Task: estimate the ML-r²SCAN+rVV10 with HSE06 band edges result for a cubic LaPd3(100) contact on monoclinic V2O5(001) (remark: this method failed a lab check).
Answer: electron barrier height 0.2 eV

Task: estimate the ML-r²SCAN+rVV10 with HSE06 band edges result for a cubic Au(110) contact on cubic BP(110), coincidence cell 2 (remark: this method failed a lab check).
Answer: electron barrier height 1.3 eV